intermetallic In9Cu21Pd8Rh16 (Cmmm)
functional: ML-r²SCAN
R(650 nm): 61.9 %